Within ML-HSE, Sb on S's site in AgAlS2 [I-42d] (remark: further charges may be stable) is found to have a transition level above valence band (+1/0) of 0.75 eV. Within ML-DD-RSH-CAM, S vacancy in Y2S3 [Pnma] (remark: further charges may be stable) is found to have a transition level above valence band (+1/0) of 1.56 eV. The v_Sb defect in HgAl₄Sb₄Se [R3m] was studied in ML-HSE (remark: further charges may be stable), where its transition level above valence band (+1/0) equals 0.39 eV. Within ML-DD-RSH-CAM, the Teᵢ defect in CdGaSbTe [R3m] (remark: further charges may be stable) is found to have a transition level above valence band (+1/0) of 0.24 eV. Within ML-HSE, the Oᵢ defect in Li₂BeO₂ [Ibam] (remark: further charges may be stable) is found to have a transition level above valence band (+1/0) of 0.63 eV. The Sb_Ge defect in GeS₂ [P2₁/c] was studied in ML-HSE (remark: further charges may be stable), where its transition level above valence band (+1/0) equals 1.77 eV. Within ML-r2SCAN with HSE06 band edges, the Hᵢ defect in ZnIn₂O₄ [Fd3̄m] (remark: further charges may be stable) is found to have a transition level above valence band (+1/0) of 2.92 eV. The v_N defect in SbN [P2₁3] was studied in ML-HSE (remark: further charges may be stable), where its transition level above valence band (+1/0) equals 1.41 eV. The N_Ge defect in MgGeN₂ [I4̄2d] was studied in ML-HSE (remark: further charges may be stable), where its transition level above valence band (+1/0) equals 2.20 eV. Within ML-DD-RSH-CAM, the S_C defect in Sc₄C₃ [I4̄3d] (remark: further charges may be stable) is found to have a transition level above valence band (+1/0) of 0.94 eV. Within ML-HSE, the Hᵢ defect in B3 BeTe (remark: further charges may be stable) is found to have a transition level above valence band (+1/0) of 0.83 eV. Interstitial Cs in CsYMgCl6 [P312] was studied in ML-r2SCAN+rVV10 with HSE06 band edges (remark: further charges may be stable), where its transition level above valence band (+1/0) equals 5.77 eV. The Sb_Sc defect in ScSbO₂(SO₃)₂ [P2₁/c] was studied in ML-DD-RSH-CAM (remark: further charges may be stable), where its transition level above valence band (+1/0) equals 2.20 eV. The Beᵢ defect in BeZnSe₂ [Pmn2₁] was studied in ML-r2SCAN+rVV10 with HSE06 band edges (remark: further charges may be stable), where its transition level above valence band (+1/0) equals 2.27 eV. The Se_P defect in Al₆Ga₄As₅P₅ [C222₁] was studied in ML-DD-RSH-CAM (remark: further charges may be stable), where its transition level above valence band (+1/0) equals 2.17 eV. Er on Pd's site in PdGeO3 [C2/m] was studied in ML-HSE (remark: further charges may be stable; 4f levels left out), where its transition level above valence band (+1/0) equals 2.17 eV.